ML-hybrid DFT (HSE06) predicts that amorphous Ge31Si9Sb13S28Se19 (remark: a learned potential made the glass) has a predicted band gap excluding tail states of 1.9 eV. ML-hybrid DFT (HSE06) gives As-Se-S-Si glass (29 at.% Se, 20 at.% S and 15 at.% Si, balance As) (remark: a learned potential made the glass) a predicted band gap excluding tail states of 2.5 eV.